# ML estimates for materials that may not exist (not simulated directly)

| Compound | Method | Remark | Work of separation [J m⁻²] |
|---|---|---|---|
| interface between Pd (001) and SrO (001) | ML-r²SCAN+rVV10 | this method failed a lab check | 1.2 |
| interface between Cu (111) and MoB₂ (101̄4) | ML-r²SCAN+rVV10 | this method failed a lab check | 3.2 |